Machine-learning estimates, not calculations

With estimated HSE, we obtain for F on O's site next to interstitial Cr in α-quartz SiO2 in P3221 (remark: shallow levels aren't counted) a (3+/2+) level's depth below the conduction band minimum of 6.31 eV.